- TiO in P1, (1-11) surface: ML-r2SCAN+U+rVV10 surface energy 1.86 J/m²
- CaZn$_{6}$ (0001) surface in No. 148: ML-r2SCAN surface energy 0.93 J/m²
- GeNb (100) surface in No. 227: ML-r2SCAN+rVV10 surface energy 1.32 J/m²
- La2MnAs2 in Immm, (031) surface: ML-r2SCAN surface energy 0.88 J/m²
- La$_{6}$As$_{2}$O$_{3}$S (11$\bar{2}$) surface in No. 12: ML-r2SCAN+rVV10 surface energy 0.83 J/m²
- Ag$_{2}$CdGeTeSe$_{3}$ (1$\bar{1}$0) surface in No. 1: ML-r2SCAN surface energy 0.30 J/m²
- Ca$_{4}$PdH$_{3}$O$_{3}$ (112) surface in No. 107: ML-r2SCAN+rVV10 surface energy 0.94 J/m²
- WRu$_{6}$Ge (0001) surface in No. 187: ML-r2SCAN surface energy 2.06 J/m²